| Compound | Space group | System | Theory | Remark | Result |
|---|---|---|---|---|---|
| β-(AlxGa1−x)2O3 (x = 0.375)/β-(AlxGa1−x)2O3 (x = 0.625) interface, (−201) orientation, at the in-plane lattice constant of β-Al1.25In0.5Ga0.25O3 | - | - | an ML model of a dielectric-dependent hybrid+SOC | this method failed a lab check | CBO (β-Al1.25Ga0.75O3 − β-Al0.75Ga1.25O3) 0.44 eV |
| In0.1875Ga0.8125Sb/In0.125Al0.875As0.5625Sb0.4375 on InP(001) | - | - | ML-HSE06+SOC | this method failed a lab check | CBO (In0.125Al0.875As0.5625Sb0.4375 − In0.1875Ga0.8125Sb) 0.15 eV |
| Ti4GeSi3 | P21/m | neutral Ge vacancy, Ge-rich | ML-r2SCAN | - | E_f 2.38 eV |
| RaC4O4 | I4/mcm | - | ML-r2SCAN | - | ε(0) 7.0 |
| amorphous As18Sb40Te42 (at.%) | - | - | ML-r2SCAN+rVV10 | a learned potential made the glass | elastic modulus (E) 23.3 GPa |
| Al0.0625Ga0.9375As0.625P0.375/CdxMg1−xSe (x = 0.1875) interface, (001) orientation, at the in-plane lattice constant of GaAs | - | - | ML-HSE06+SOC | this method failed a lab check | CBO (Cd0.1875Mg0.8125Se − Al0.0625Ga0.9375As0.625P0.375) -0.06 eV |
| Mn2AsSn | Pmmn | - | ML-r2SCAN | - | plasma energy 3.82 eV |
| amorphous Si15Ge8Te51Se26 | - | - | ML-r2SCAN+rVV10 | a learned potential made the glass | per-atom formation energy -0.09 eV per atom |
| CaMg2WN4 | Pmn21 | N–Mg exchange defect, charge: 0 | ML-r2SCAN | - | formation energy of a close antisite pair 7.69 eV |
| ZrScNbSnP5 | P-6m2 | - | ML-r2SCAN | - | shear elastic modulus 50 GPa |
| Ba2Fe2GeO7 | P212121 | - | ML-r2SCAN+U | - | shear elastic modulus 32.7 GPa |
| amorphous Lu74Al9Se17 (at.%) | - | - | ML-r2SCAN with HSE06's shift | a learned potential made the glass; this method failed a lab check | predicted optical band gap (Tauc) 2.48 eV |
| K3AgAu6Se5 | P31m | - | ML-r2SCAN+rVV10 | - | B0 20.7 GPa |
| Ni3Ge | P63/mmc | (10-10) surface | ML-RPBE | - | Ead of N using RPBE 0.42 eV |
| ZrTaN3 | C2221 | (110)-oriented surface | ML-r2SCAN | - | surface energy 1.39 J m⁻² |
| Rb3AuAs4 | Pmmn | substitutional S impurity at the As site, under the most favorable growth conditions for the defect | ML-r2SCAN with HSE06 band edges | further charges may be stable | defect formation energy with EF halfway between the VBM and CBM 1.33 eV |